formula  symmetry  system  functional  surface energy [J/m²]
intermetallic CrRh3  Pm-3m  (110) surface plane  ML-r²SCAN  2.56
barium telluride BaTe4  P2_1/c  (111) surface plane  ML-r²SCAN  0.22
intermetallic IrRh  Cm  (11-2) surface plane  ML-r²SCAN  2.53
lutetium zinc sulfide Lu2ZnS4  Fd-3m  (210) surface plane  ML-r2SCAN+rVV10  0.93
Sr3ScZnNi8Hg3Ge4  Cm  (111) surface  ML-r²SCAN  1.03
CsCl-type TlCl  -  (221) surface plane  ML-r2SCAN+rVV10  0.31
titanium oxide TiO2  P4_2/nmc  (301) surface plane  ML-r2SCAN+rVV10  1.12
ruthenium zinc oxide Ru3ZnO  Cmcm  (111) surface plane  ML-r²SCAN  1.69
MgBeSnGeN4  I-4  (102) surface plane  ML-r²SCAN  1.95
IrRh6Sn  P41212  (101) surface  ML-r²SCAN  2.13
yttrium scandium carbide YScC  P2_1/m  (10-3) surface plane  ML-r2SCAN+rVV10  1.27
nickel yttrium germanide Ni2Y3Ge  Pn-3m  (110) surface plane  ML-r²SCAN  1.08
potassium indium copper telluride KIn10CuTe12  F-43m  (110) surface plane  ML-r2SCAN+rVV10  0.34
Se  C2/c  (111) surface  ML-r2SCAN+rVV10  0.20
SrNdCuGaO5  Cm  (110) surface plane  ML-r²SCAN  1.21
Ta2Rh4ZnPb  P4/mmm  (001) surface  ML-r²SCAN  1.08
lithium cadmium chloride Li6CdCl8  Fm-3m  (311) surface plane  ML-r²SCAN  0.27
UH35C17N7O14  P-1  (-111) surface plane  ML-r²SCAN  0.15
intermetallic Mg2Hg11  Pm-3  (100) surface plane  ML-r²SCAN  0.34
LaAl18Ga5Fe3Cu10  I4/mmm  (101) surface plane  ML-r²SCAN  1.37
gallium tin oxide GaSnO2  C2/m  (010) surface plane  ML-r²SCAN  0.45
chromium rhodium arsenide CrRh5As  P4/mmm  (211) surface plane  ML-r²SCAN  1.95
Cr7Nb9O32  Fmm2  (010) surface  ML-r²SCAN  1.12
barium manganese oxide BaMnO2  I-42d  (100) surface plane  ML-r²SCAN  0.82